In(001) on top of V₃Ga(100) (Pm3̄n) by ML-r2SCAN+rVV10 → contact potential across the interface 0.17 eV
La₂AlCrS₆ (I4₁/a), at 300 K by ML-r2SCAN+rVV10 → phonon thermal conductivity for a grain size of 100 nm 1.80 W/mK
Ge₈Al (I4/mmm) by ML-r²SCAN → predicted band gap including spin-orbit coupling 0.00 eV
La3CrN5 (I4/mcm) by ML-HSE06 → linear birefringence 0.076
Sr₂Mg₃Sn (R3̄m) by ML-r²SCAN → reflectance at a wavelength of 450 nm 55.5 %
Be₃SeS₂ (Cc), at 300 K by ML-r²SCAN → percentage of the inverse lifetime of heat-carrying phonons due to four-phonon collisions 3.26
Mn₂BF₃ (F4̄3m) by ML-r2SCAN+U+rVV10 → energy by which FM order is favored over the best competing order -68 meV per magnetic atom
Ta₂₅SiS₄₉ (R3m) by ML-r²SCAN → unscreened Drude ħω_p 1.66 eV
Ti₄V₃Nb (Pmmm) by ML-r²SCAN → cohesive energy 4.89 eV atom⁻¹
Ir₂Cd₃H₁₂ (R32) by ML-r²SCAN → cohesive energy per atom with spin-orbit coupling (SOC) 2.68 eV atom⁻¹
Tl₂NiGeF₈ (Cmmm) by ML-r2SCAN shifted to the HSE06 gap → direct optical absorption coefficient α at λ = 589 nm 0.0 per μm
Fr₂NaVOF₅ (I4mm) by ML-r2SCAN+U → separation between the lowest conduction band and the next one of the same spin 0.03 eV
Ra₃Pb₆Te₂S₇ (P3̄1m) by ML-r2SCAN+rVV10 → predicted minimum direct band gap 1.23 eV
SrCaMgF₆ (P3̄1c) by ML-r²SCAN → predicted derivative of the smallest direct gap with respect to ln V -4.53 eV
BaCa₂Ti₂H₁₄ (I4/mmm) by ML-r²SCAN → conduction-band polaron mass 1.57 m_0
double perovskite Sr₂CaOsO₆ by ML-r²SCAN → magnetic moment 0.136 Bohr magnetons per atom
CuRh₃B (P6̄2m) by ML-r²SCAN → average interband ε₂ between 800 and 2500 nm 61.2
Ca₃Ga₆P₈ (P3m1) by ML-r²SCAN → predicted minimum direct band gap 0.78 eV
Mg₂MnAu₈ (Immm) by ML-r²SCAN → magnetisation μ_0M 0.040 T
BaCa₅La₂Cu₂NiAu₂ (P1) by ML-r²SCAN → imaginary part of the interband dielectric function at 1.25 eV 24.5
β-MoTe₂(001) on top of Na₃P(0001) by ML-r2SCAN+rVV10 → interface dipole 1.98 eV
CoP₄O₁₂ (P1̄) by ML-HSE06 → predicted minimum direct band gap 2.12 eV
Sc₆Ta₄Te₅S₃ (R3m) by ML-r²SCAN → minimum plasma frequency 0.87 eV
La₄Mg₂N (I4/mmm) by ML-r²SCAN → single-crystal elastic constant C11 73 GPa
Hg₄CdS₅ (P2₁) by ML-PBEsol → magnetic moment 0.000 Bohr magnetons per atom
Y₃Ir₄Mg₄ (Immm) by ML-r²SCAN → real part ε_1 of the complex permittivity for 633 nm light -4.1
Ag3Au3In (P63/m) by ML-r²SCAN → volume-normalised absorption cross-section of a small spherical particle in water over 400–700 nm 27.7 μm²/μm³
MgH₄C₄O₆ (I222) by ML-r²SCAN → effective mass of electrons along the crystallographic c axis 4.3 m_0
Pt₅In₂Ga (I4/mmm) by ML-r²SCAN → magnetic moment 0.000 Bohr magnetons per atom
CoGaIO₆ (P3̄1c) by ML-r2SCAN and HSE06 → linear birefringence 0.132
CrNi₁₅Ge₄ (P4/mmm) by ML-r²SCAN → maximum local magnetic moment 2.33 μ_B
Ti₃TaC₄ (I4₁/amd) by ML-r²SCAN (remark: probably metallic, and in good metals electrons carry most of the heat) → minimal lattice thermal conductivity (k_min) 2.29 W/mK